Ga4HgN4Se (R3m), Hg diffusion via vacancies, ion charge: 2, path: the easiest
functional: ML-r2SCAN on a learned potential's paths
diffusion energy barrier: 0.8 eV

AsCrTe (P213), Te diffusion via vacancies, ion charge: 2, path: the easiest
functional: ML-r2SCAN+rVV10 on a learned potential's paths
diffusion energy barrier: 1.9 eV

Ag2OsS4Sn (I-42m), Ag diffusion via vacancies, ion charge: 1, path: the easiest
functional: ML-HSE06 on a learned potential's paths
diffusion energy barrier: 0.4 eV

As3In4P (P-43m), interstitial As diffusion, path: the easiest
functional: ML-r2SCAN+rVV10 on a learned potential's paths
diffusion energy barrier: 0.6 eV

CsErS2 (P63/mmc), Cs diffusion via vacancies, ion charge: 1, path: the easiest
functional: ML-r2SCAN+rVV10 on a learned potential's paths
diffusion energy barrier: 0.5 eV

AgCLa4 (C2/c), Ag diffusion via vacancies, path: the easiest
functional: ML-r2SCAN on a learned potential's paths
diffusion energy barrier: 1.0 eV

Ca3In2O6 (I4/mmm), Ca diffusion via vacancies, ion charge: 2, path: the easiest
functional: ML-HSE06 on a learned potential's paths
diffusion energy barrier: 0.6 eV

Mg2Ge (magnesium germanide) (Imm2), Mg diffusion via vacancies, ion charge: 2, path: the easiest
functional: ML-r2SCAN on a learned potential's paths
diffusion energy barrier: 0.4 eV

B7MnY3 (Cmcm), Mn diffusion via vacancies, path: the easiest
functional: ML-r2SCAN on a learned potential's paths
diffusion energy barrier: 3.2 eV

Co8O24PtSn3Zn4 (P1), Zn diffusion via vacancies, path: the easiest
functional: ML-r2SCAN on a learned potential's paths
diffusion energy barrier: 0.9 eV

MoO5Zn2 (Pnnm), interstitial Zn diffusion, ion charge: 2, path: the easiest
functional: ML-HSE06 on a learned potential's paths
diffusion energy barrier: 0.6 eV

B3Ba3Co4Nb2P3Ru6 (Pmmn), P diffusion via vacancies, path: the easiest
functional: ML-r2SCAN on a learned potential's paths
diffusion energy barrier: 2.6 eV

Rh5RuSb6 (P-1), Rh diffusion via vacancies, path: the easiest
functional: ML-r2SCAN on a learned potential's paths
diffusion energy barrier: 2.5 eV

K2UO4 (potassium uranate) (I4/mmm), O diffusion via vacancies, ion charge: -2, path: the easiest
functional: ML-HSE06 on a learned potential's paths
diffusion energy barrier: 0.6 eV

GeOSr3 (Pnma), interstitial Sr diffusion, ion charge: 2, path: the easiest
functional: ML-HSE06 on a learned potential's paths
diffusion energy barrier: 0.2 eV

Ag4TaNb3S12 (R3), Ag migration by the vacancy mechanism, charge: 1, path: the easiest
functional: ML-HSE06 on a learned potential's paths
diffusion energy barrier: 0.6 eV

MgCu3Se4 (P-43m), Mg migration by the interstitial mechanism, charge: 2, path: the easiest
functional: ML-HSE06 on a learned potential's paths
diffusion energy barrier: 0.5 eV

CaMg2O7Ti2 (Imm2), interstitial Ca diffusion, ion charge: 2, path: the easiest
functional: ML-HSE06 on a learned potential's paths
diffusion energy barrier: 0.7 eV

BiGdIrLaS4 (P1), S diffusion via vacancies, ion charge: -2, path: the easiest
functional: ML-HSE06 on a learned potential's paths
diffusion energy barrier: 1.2 eV

C7O8SnZn32 (P63mc), Zn diffusion via vacancies, path: the easiest
functional: ML-r2SCAN on a learned potential's paths
diffusion energy barrier: 0.6 eV

ScZr2Zn (P4mm), Zn migration by the vacancy mechanism, path: the easiest
functional: ML-r2SCAN on a learned potential's paths
diffusion energy barrier: 0.9 eV

SrSc2Ti3O10 (P-1), Sr migration by the vacancy mechanism, charge: 2, path: the easiest
functional: ML-HSE06 on a learned potential's paths
diffusion energy barrier: 2.3 eV

Ge3SeTe2 (P-42m), interstitial Ge diffusion, ion charge: 1, path: the easiest
functional: ML-r2SCAN+rVV10 on a learned potential's paths
diffusion energy barrier: 0.4 eV

Cu2GaInN4 (I-42m), interstitial Cu diffusion, ion charge: 1, path: the easiest
functional: ML-r2SCAN+rVV10 on a learned potential's paths
diffusion energy barrier: 0.4 eV